Estimated by a model fitted to DFT

1. hafnium silicate [I41/amd, #141], W–Al complex (W_Hf–Al_Hf): ML-DFT-HSE06 (remark: shallow levels aren't counted) charge-state transition level (-4/-5) referenced to the VBM 7.19 eV
2. 2H-MoS2 [P63/mmc], B on Mo's site next to Ta on Mo's site: ML-predicted DFT-HSE06 (remark: shallow levels aren't counted) charge-state transition level (-2/-3) referenced to the VBM 1.09 eV
3. HfO2 [Pca21], Nb on Hf's site next to Zr on Hf's site: estimated DFT-HSE06 (remark: shallow levels aren't counted) charge-state transition level (0/-1) referenced to the VBM 4.51 eV
4. wurtzite GaN [P63mc], Hf on Ga's site next to a vacancy of N: estimated DFT-HSE06 (remark: shallow levels aren't counted) charge-state transition level (+2/+1) referenced to the VBM 2.14 eV
5. cubic Sc2O3 [Ia-3], Mg on Sc's site next to Sn on Sc's site: surrogate DFT-HSE06 (remark: shallow levels aren't counted) charge-state transition level (0/-2) referenced to the VBM 4.55 eV
6. HfZrO4 [Pc], Te on O's site next to a vacancy of O, an ordered alloy: ML-predicted DFT-HSE06 (remark: shallow levels aren't counted) charge-state transition level (-2/-3) referenced to the VBM 5.3 eV
7. hexagonal La2O3 [P-3m1], Cd on La's site next to Hf on La's site: ML-DFT-HSE06 (remark: shallow levels aren't counted) charge-state transition level (0/-2) referenced to the VBM 4.89 eV
8. β-silicon nitride, As–Al complex (As_N–Al_Si): ML-DFT-HSE06 (remark: shallow levels aren't counted) charge-state transition level (0/-1) referenced to the VBM 2.14 eV
9. bixbyite In2O3 [Ia-3], Ga on In's site next to interstitial Fe: surrogate DFT-HSE06 (remark: shallow levels aren't counted) charge-state transition level (+2/+1) referenced to the VBM 1.98 eV
10. bixbyite yttrium oxide, Li–Ag complex (Li_i–Ag_Y): surrogate DFT-HSE06 (remark: shallow levels aren't counted) charge-state transition level (+1/0) referenced to the VBM 0.92 eV
11. h-BN [P63/mmc], Fe on B's site next to Mg on B's site: surrogate DFT-HSE06 (remark: shallow levels aren't counted) charge-state transition level (-1/-2) referenced to the VBM 4.33 eV
12. MgO [Fm-3m], N on O's site next to P on O's site: ML-DFT-HSE06 (remark: shallow levels aren't counted) charge-state transition level (+2/+1) referenced to the VBM 1.93 eV